Predictions of a model fitted to DFT for known or invented materials (not simulated directly):

When single-layer PtTe2/VSe2 is calculated with ML-r²SCAN+rVV10 with HSE06 band edges (remark: this method failed a lab check), the E_c − E_F at the interface is 0.83 eV.
We ran ML-r2SCAN meta-GGA on a-SiO2/(Gd,Tl)O_x/a-HfO2 (Gd:Tl = 75:25 in the interlayer) (remark: a learned potential made the glass; this method failed a lab check; the HfO2 is largely crystalline) and found that its ΔV_T is -0.635 V.
When Ca6FeH3N2O5 (C2/c, no. 15) is calculated with ML-HSE06 hybrid DFT, the predicted E_g is 3.01 eV.
We ran ML-HSE06 hybrid DFT on the (11-1) surface of InTaO4 (C2/m) (from the bulk band edges) and found that its ionization potential (IP) is 7.89 eV.
When Co2In2MnS6Zr (P-3m1, no. 164) is calculated with ML-r2SCAN meta-GGA, the ΔE_f is -0.87 eV/atom.
When amorphous silicon yttrium germanium oxynitride (Si0.44Y0.4Ge0.16O1.309N0.327) is calculated with ML-r²SCAN+rVV10 (remark: a learned potential made the glass), the per-atom formation energy is -2.76 eV/atom.
When amorphous Se0.59Sb0.35Mg0.06 is calculated with ML-r²SCAN with HSE06's shift (remark: a learned potential made the glass; this method failed a lab check), the predicted band gap energy by the Tauc method is 1.50 eV.
We ran ML-HSE06+SOC on In0.6875Ga0.3125P/ZnS0.25Se0.625Te0.125 on Si(001) (remark: this method failed a lab check) and found that its valence band discontinuity ΔE_v (positive if higher in In0.6875Ga0.3125P) is 0.34 eV.
We ran ML-r²SCAN with HSE06 band edges on Ni on V's site in CaBi6V4O20 (P-1) (in the growth that favours it most) (remark: further charges may be stable) and found that its midgap formation energy is 1.77 eV.
We ran ML-r2SCAN meta-GGA on the (10-10) surface of CdGaMgPt (P-3m1, no. 164) and found that its workfunction is 3.93 eV.
We ran ML-r2SCAN meta-GGA on Ba3Rh7In2 (R-3m) and found that its predicted E_g is 0.00 eV.
We ran ML-r²SCAN+rVV10 on amorphous Ge48In27Sn25 oxide (remark: a learned potential made the glass) and found that its per-atom formation energy is -1.73 eV/atom.
When S3Sb4Se3 (Pmc21, no. 26) is calculated with an ML model of an optimally tuned hybrid with spin-orbit coupling, the predicted E_g is 1.39 eV.
We ran ML-r²SCAN with HSE06's shift on amorphous Si64Sr27Ni9 oxide (remark: a learned potential made the glass; this method failed a lab check) and found that its predicted band gap energy by the Tauc method is 5.44 eV.
When the (101) surface of LaMgRh2 (P4/mmm, no. 123) is calculated with ML-r2SCAN meta-GGA, the r2SCAN E_ad(H2O) is -0.75 eV.
We ran ML-r2SCAN meta-GGA on MgPd on Si(001), with Au segregation and found that its interfacial energy per unit area (γ_int) is 0.57 J m⁻².
When ScNi on H-terminated diamond(111) is calculated with ML-r²SCAN with HSE06 band edges (remark: this method failed a lab check), the E_c − E_F at the interface is 3.98 eV.
When Ba3O6Se (P21/c, no. 14) is calculated with ML-r2SCAN meta-GGA, the m_h* is 5.3 m0.
When CO19Sc3Ta5 (P21/c, no. 14) is calculated with ML-r²SCAN+rVV10, the electron effective mass m* is 1.90 m0.
When Al3BeCsPrTe8 (P21/c, no. 14) is calculated with ML-r2SCAN meta-GGA, the directionally averaged lattice thermal conductivity κ_l at room temperature for a monoisotopic composition (Peierls–Boltzmann equation, r2SCAN) is 0.45 W/m·K.
When amorphous Zr0.53Y0.34Ta0.13O1.89 is calculated with ML-r2SCAN meta-GGA (remark: a learned potential made the glass), the static k value is 22.1.
We ran ML-HSE06+SOC on Al0.5625Ga0.4375P/Al0.3125Ga0.6875P on AlP(001) (remark: this method failed a lab check) and found that its conduction band discontinuity ΔE_c (positive if higher in Al0.3125Ga0.6875P) is 0.14 eV.
We ran ML-r²SCAN+rVV10 on single-layer GeSe/Ag(110) and found that its work of adhesion W_adh for rigid separation is 0.97 J m⁻².
We ran ML-r²SCAN+rVV10 on C24H48Cl2O2 (P42/nmc, no. 137) and found that its electron effective mass m* is 3.7 m0.
When amorphous Te73Ta27 oxide is calculated with ML-r2SCAN meta-GGA (remark: a learned potential made the glass), the static k value is 23.3.
When single-layer GaTe/NbSe2 is calculated with ML-r²SCAN+rVV10 with HSE06 band edges (remark: this method failed a lab check), the E_c − E_F at the interface is 1.68 eV.
We ran ML-r²SCAN+U on CdCsF6Mn (Imma, no. 74) and found that its ΔE_f is -2.80 eV/atom.
When the (103) surface of Mn2Ti (I4/mmm, no. 139) is calculated with ML-r2SCAN meta-GGA, the E_surf is 1.93 J m⁻².
When the (11-20) surface of Li3Mg6Na2O18W (R-3, no. 148) (from the bulk band edges) is calculated with ML-HSE06 hybrid DFT, the ionization potential (IP) is 6.56 eV.
We ran ML-r2SCAN meta-GGA on Ag2MoO12Te4 (C2/c, no. 15) and found that its m_h* is 6.7 m0.
We ran ML-r²SCAN with HSE06's shift on amorphous Si0.55Ti0.23P0.22O2.11 (remark: a learned potential made the glass; this method failed a lab check) and found that its predicted band gap energy by the Tauc method is 4.61 eV.
We ran ML-GGA-PBEsol on the (111) surface of CIn2Y6 (Fm-3m, no. 225) and found that its E_surf is 1.10 J m⁻².